Surrogate-model predictions

compound	system	functional	remark	result
3C-SiC	nearest-neighbour configuration of a single K atom replacing Si and Ge occupying one Si site	ML-HSE06	-	fixed-charge binding energy for Ge_Si(0) + K_Si(+1) → Ge_Si–K_Si(+1) 0.03 eV
polar orthorhombic HfO2	V_O vacancy next to a nitrogen atom at an interstitial site	estimated HSE06	shallow levels aren't counted	transition level for +4/+3 relative to the VBM 1.32 eV